Estimated by a model fitted to DFT

- Cmcm YGe(001) on P21/c Pb2O3(100): ML-r2SCAN+rVV10 (remark: this method failed a lab check: work of separation) work per unit area to separate the interface into two free surfaces 2.17 J m⁻²
- Pm-3m MgAu(111) on P-1 Ca2V2O7(100): ML-r2SCAN+rVV10 (remark: this method failed a lab check: work of separation) work per unit area to separate the interface into two free surfaces 1.25 J m⁻²
- FePd(001)/BaH2(100) stack: ML-r2SCAN+rVV10 (remark: this method failed a lab check: work of separation) work per unit area to separate the interface into two free surfaces 2.05 J m⁻²
- TaC(100)/InTaO4(010) stack: ML-r2SCAN+rVV10 (remark: this method failed a lab check: work of separation) work per unit area to separate the interface into two free surfaces 1.4 J m⁻²
- Sr-terminated SrHfO3(010) with a CuPd(110) overlayer: ML-r2SCAN+rVV10 (remark: this method failed a lab check: a work of adhesion's change between two substrates) reversible work per unit area to separate the interface into two free surfaces 1.14 J m⁻²
- Mo2N(001)/Be(10-11) stack: ML-r2SCAN+rVV10 work per unit area to separate the interface into two free surfaces 3.29 J m⁻²
- I4/mcm CuAl2(101) on I-42d CuBSe2(110): ML-r2SCAN+rVV10 (remark: this method failed a lab check: work of separation) work per unit area to separate the interface into two free surfaces 1.13 J m⁻²
- P-3m1 TiTe2(0001) on I-4 Zr3Te(101): ML-r2SCAN+rVV10 work per unit area to separate the interface into two free surfaces 1.22 J m⁻²
- FePt(100)/NaN3(01-12) stack: ML-r2SCAN+rVV10 (remark: this method failed a lab check: work of separation) work per unit area to separate the interface into two free surfaces 1.5 J m⁻²
- F-43m ZnSe(100) on P63mc KSnAs(10-10): ML-r2SCAN+rVV10 work per unit area to separate the interface into two free surfaces 0.58 J m⁻²
- Mo2B(101)/VRh3(100) stack: ML-r2SCAN+rVV10 work per unit area to separate the interface into two free surfaces 5.31 J m⁻²
- Pd2Ge(10-10)/TiSb2(101) stack: ML-r2SCAN+rVV10 work per unit area to separate the interface into two free surfaces 2.15 J m⁻²